Neural-network predictions for known or invented materials

crystal  space group  method  wavelength (dip in reflectance) [nm]
Sn2AuIn  P21/m  ML-r2SCAN  567
CaLa2Au  P4mm  ML-r2SCAN  574